These calculated values have been blurred a little, so none is exact.

With exchange and correlation described by approximate r²SCAN+rVV10 with HSE06 band edges, the valence band offset of the bottom layer with respect to the top layer for Mo0.25W0.75Te2 on PtS2 (remark: this method failed a lab check: barrier for holes) is -1.85 eV.
At the approximate r²SCAN+rVV10 with HSE06 band edges level, the valence band offset of the bottom layer with respect to the top layer for a bilayer with In2Se3-tet on top of PtSeTe (remark: this method failed a lab check: barrier for holes) is about 0.42 eV.
Within approximate r²SCAN+rVV10 with HSE06 band edges, the valence band offset of the bottom layer with respect to the top layer for a bilayer with WTeS on top of arsenene (remark: this method failed a lab check: barrier for holes) comes to about 0.31 eV.
When PtSeTe on HfSe2 (remark: unreliable, as it has next to no gap; this method failed a lab check: barrier for holes) is treated with approximate r²SCAN+rVV10 with HSE06 band edges, the valence band offset of the bottom layer with respect to the top layer is -1.0 eV.
